Properties predicted by machine learning for real and hypothetical materials (not calculations)

Within ML-r2SCAN with HSE06's shift, amorphous titanium aluminum yttrium oxide (Al/(Ti+Al+Y) = 0.26, Y/(Ti+Al+Y) = 0.24) (remark: a learned potential made the glass; this method failed a lab check) is found to have an estimated Tauc bandgap Eg of 4.3 eV.
Within ML-HSE06 + spin-orbit coupling, the AlGaAs (Al fraction 0.375)–In0.125Ga0.875As0.875P0.125 heterointerface on GaAs(001) (remark: this method failed a lab check) is found to have a conduction-band offset (second layer minus the first layer) of -0.4 eV.
Within ML-r2SCAN with HSE06 band edges, VZn3 on F-terminated diamond(001) (remark: this method failed a lab check) is found to have an n-SBH of 1.2 eV.
The (151) face of Y3Sc3In2AsP (No. 65) was studied in ML-r2SCAN meta-GGA, where its electron work function equals 3.3 eV.
Within ML-r2SCAN+rVV10 with HSE06 band edges, Cu(001) on TiO2(101) (anatase structure) is found to have an n-SBH of 0.1 eV.
Within ML-HSE06 hybrid DFT, SrBi2Nb2S9 (I4/mmm) is found to have an estimated band gap Eg of 0.3 eV.
Within ML-r2SCAN+rVV10 with HSE06 band edges, a Pb(001) coating on GeO2(100) (rutile type) is found to have an n-SBH of -0.3 eV.
Fm-3m Pd(110) on I-42m Cu2WS4(001) was studied in ML-r2SCAN+rVV10 with HSE06 band edges (remark: this method failed a lab check), where its n-SBH equals 0.8 eV.